Surrogate-model predictions

Within ML-HSE06 hybrid DFT, the Si_i–N_i pair in Si is found to have an E_bind (> 0 is attractive) for EF at midgap of 3.37 eV.
Within ML-estimated HSE06 hybrid DFT, the N_i–Cu_i pair in GaN is found to have an E_bind (> 0 is attractive) for neutral pair from neutral constituents of 2.24 eV.
C on O's site next to Ta on Ga's site in β-Ga2O3 (space group C2/m) was studied in ML-HSE06 hybrid DFT (remark: shallow levels aren't counted), where its (2+/0) transition level above the valence band equals 2.65 eV.
A vanadium interstitial paired with a sodium interstitial in beta-Si3N4 (space group P6_3/m) was studied in ML-HSE06 hybrid DFT, where its E_bind (> 0 is attractive) for EF at the CBM equals 0.66 eV.
Migration of the I_P–V_P pair in GaP (-1 charge state) was studied in ML-predicted r2SCAN meta-GGA, where its migration barrier equals 3.22 eV.
Within ML-predicted r2SCAN meta-GGA, sulfur hopping between interstitial positions in diamond-cubic C (space group Fd-3m) (+2 charge state) is found to have a migration barrier of 2.25 eV.
The Be_C–Au_C pair in 4H-SiC was studied in surrogate HSE06 hybrid DFT (remark: shallow levels aren't counted), where its (+/0) donor level above the valence band equals 1 eV.
The V_P–O_P pair in InP was studied in ML-predicted HSE06 hybrid DFT (remark: shallow levels aren't counted), where its (2+/0) transition level above the valence band equals 0.74 eV.
Migration of the Ca_Zr–V_Zr pair in monoclinic ZrO2 (space group P2_1/c) (-6 charge state) was studied in ML-predicted HSE06 hybrid DFT, where its migration barrier equals 2.31 eV.
Within estimated HSE06 hybrid DFT, the S_N–Mn_Al pair in AlN (remark: shallow levels aren't counted) is found to have a (+/0) donor level above the valence band of 1.79 eV.
Within surrogate HSE06 hybrid DFT, the F_i–Se_O pair in alpha-quartz SiO2 (space group P3_221) is found to have an E_bind (> 0 is attractive) for Se_O[0] + F_i[0] -> (Se_O-F_i)[0] of 1.9 eV.
Within surrogate HSE06 hybrid DFT, N on O's site next to P on Sn's site in rutile SnO2 (space group P42/mnm) is found to have an E_bind (> 0 is attractive) for N_O[5+] + P_Sn[+] -> (N_O-P_Sn)[6+] of 0.35 eV.
The Li_Y–Al_Y pair in cubic Y2O3 was studied in ML-estimated HSE06 hybrid DFT, where its E_bind (> 0 is attractive) for Al_Y[+] + Li_Y[0] -> (Al_Y-Li_Y)[+] equals 1.33 eV.
Within ML-predicted HSE06 hybrid DFT, the Sr_Hf–Mn_Hf pair in monoclinic HfO2 is found to have an E_bind (> 0 is attractive) for Mn_Hf[0] + Sr_Hf[-] -> (Mn_Hf-Sr_Hf)[-] of 1.1 eV.
Within ML-predicted HSE06 hybrid DFT, the Cr_i–Si_O pair in rutile GeO2 is found to have an E_bind (> 0 is attractive) for EF at midgap of 1.46 eV.
Within estimated HSE06 hybrid DFT, the Mg_Zr–Be_Hf pair in HfZrO4 (space group Pc) (modeled as an ordered alloy) (remark: shallow levels aren't counted) is found to have a (-/2-) double acceptor level below the conduction band of 3.99 eV.